Cs4BaZn3Sb3AsO12 [R3, #146]; ML-r²SCAN; compression modulus: 36.4 GPa